Surrogate-model predictions

We ran surrogate r2SCAN+rVV10 on Im-3m Mo(100) on Pnma BaH2(011) (remark: this method failed a lab check: work of separation) and found that its ideal work of separation is 1.75 J m-2. We ran surrogate r2SCAN+rVV10 on Pnma Ni2Si(100) on P-3m1 Tm2O2S(01-11) (remark: this method failed a lab check: work of separation) and found that its ideal work of separation is 1.8 J m-2.